| Compound | Symmetry | Case | Functional | Remark | Result |
|---|---|---|---|---|---|
| TlF(001) [Pbcm] covered by YSe(100) [Fm-3m], lattice match 2 | - | - | ML-r2SCAN+rVV10 with HSE06 band edges | this method failed a lab check | n-type barrier height 0.0 eV |
| C₁₀H₁₅N₃OS | No. 2 | - | ML-r2SCAN+rVV10 | - | modulus of rigidity 6 GPa |
| film of Lu₂WO₆(101) [P2/c] on GaAs(100) [F-43m] | - | - | ML-r2SCAN+rVV10 with HSE06 band edges | - | ΔEv (Lu₂WO₆ relative to GaAs) -4.0 eV |
| film of a-Ta₀.₈Sn₀.₂O₂.₄ on Si | - | - | ML-r2SCAN with hybrid band edges | a learned potential made the glass; this method failed a lab check | CBO (Ta₀.₈Sn₀.₂O₂.₄ minus Si) 0.7 eV |
| Ba₂ScO₄ | No. 139 | - | ML-r²SCAN | - | ωp 1.6 eV |
| Ga₀.₂₅In₀.₇₅P/Ga₀.₃₇₅In₀.₆₂₅P (substrate: InP(001)) | - | - | ML-HSE06+SOC | this method failed a lab check | ΔEv (In₀.₇₅Ga₀.₂₅P relative to In₀.₆₂₅Ga₀.₃₇₅P) -0.1 eV |
| CsAu₃In₆ | No. 166 | interchange of one Cs atom and one Au atom, charge: 0 | ML-r²SCAN | - | defect formation energy E_form of a closely spaced antisite pair 2.6 eV |
| K2BaOsO4 | I-4m2 | (114) surface, from the bulk band edges | ML-HSE | - | IP 3.1 eV |
| Mg₆IrPt₅ | No. 65 | - | ML-r²SCAN | - | B0 141 GPa |
| SrAu4Cu | P-62m | (10-10) surface | ML-r²SCAN | - | S adsorption energy (r2SCAN) -1.5 eV |
| Mg2Al2Se3S2 | P-3m1 | Al vacancy, in the growth that favours it most | ML-r2SCAN with HSE06 band edges | further charges may be stable | formation energy with the Fermi level at midgap 1.0 eV |
| HfCo₆Sn₂B₂(13-41) slab | No. 166 | - | ML-r²SCAN | - | surface energy per unit area 1.9 J m-2 |
| AgMg(110) coating on KBr(001) | - | - | ML-r2SCAN+rVV10 with HSE06 band edges | - | n-type barrier height 2.0 eV |
| SiO2 | P3221 | F on O's site | ML-HSE | further charges may be stable | donor level (1+/0) above Ev 5.1 eV |
| amorphous In53Ba22Sn14W11 oxide | - | - | ML-r2SCAN+rVV10 | a learned potential made the glass | formation energy per atom (E_form) -2.1 eV per atom |
| amorphous SiMgAlOx (Si:Mg:Al = 45:32:23) | - | - | ML-r²SCAN | a learned potential made the glass | estimated band gap (tail states included) 4.3 eV |
| amorphous Ba70Ag23Al7 oxide | - | - | ML-r2SCAN+rVV10 | a learned potential made the glass | density ρ 5.8 g/cm^3 |
| amorphous hafnium silicon oxide (Si/(Hf+Si) = 0.43) | - | - | ML-r²SCAN | a learned potential made the glass | formation energy per atom (ΔEf) -3.1 eV per atom |
| matsubaraite (Sr₄Ti₅Si₄O₂₂) | No. 12 | - | ML-HSE | - | estimated band gap 3.9 eV |
| amorphous NbTiTaWOx (Nb:Ti:Ta:W = 50:23:16:11) | - | - | ML-r2SCAN+rVV10 | a learned potential made the glass | tensile modulus 71 GPa |
| stack of two SnBi₂S₄ monolayers | - | - | ML-r2SCAN+rVV10 | this method failed a lab check | work of separation W_sep 0.28 J m-2 |
| NaLiCdGeSe4 | Pc | - | ML-HSE | - | estimated band gap 2.7 eV |
| V4Zn4FeCoO16 | P-1 | - | ML-r2SCAN+U | - | conduction-band effective mass 11 m_e |
| GdLiO3 | Pnma | O migration by the vacancy mechanism, path: the easiest | ML-r2SCAN+U on a learned potential's paths | - | migration barrier 0.8 eV |